Estimated by a model fitted to DFT

{"formula": "CsCl-type YAg(111)/rhombohedral Ni3C(11-23) stack", "xc": "ML-r2SCAN+rVV10", "ideal work of separation (W_sep) [J/m²]": 3.18}
{"formula": "Fm-3m Ni(110) on Fm-3m Ir2P(110)", "xc": "ML-r2SCAN+rVV10", "ideal work of separation (W_sep) [J/m²]": 3.77}